Estimates from a network trained on simulations for real and hypothetical materials

ML-r2SCAN+rVV10 run on Fm-3m K2Pt(110) on Pn-3m Cu2O(110) (remark: this method failed a lab check) finished: interfacial work of separation = 1.7 J m-2
ML-r2SCAN+rVV10 run on GeSe (100) grown on Mg2Ge (111) (remark: this method failed a lab check) finished: interfacial work of separation = 0.6 J m-2
ML-r2SCAN+rVV10 run on KCuO2 (010) grown on La2SiO5 (100) (remark: this method failed a lab check) finished: interfacial work of separation = 0.7 J m-2
ML-r2SCAN+rVV10 run on LaAsTe (100) grown on Ti (0001) (remark: this method failed a lab check) finished: interfacial work of separation = 2.0 J m-2
ML-r2SCAN+rVV10 run on ZnSiN2 (010) grown on TeO2 (100) (remark: this method failed a lab check) finished: interfacial work of separation = 1.2 J m-2
ML-r2SCAN+rVV10 run on Ca2Sn (100) grown on monoclinic HfO2 (10-1) (remark: this method failed a lab check) finished: interfacial work of separation = 1.5 J m-2
ML-r2SCAN+rVV10 run on ThSe (100) grown on AgAlO2 (10-10) (remark: this method failed a lab check) finished: interfacial work of separation = 1.7 J m-2
ML-r2SCAN+rVV10 run on Cu (110) grown on InF3 (10-14), lattice match 2 (remark: this method failed a lab check) finished: interfacial work of separation = 1.3 J m-2